Ba1 Ca1 Pd1 S4 [P2_1/m, No. 11] | ML-r²SCAN and r²SCAN+rVV10 | below-gap reflectance: 0.234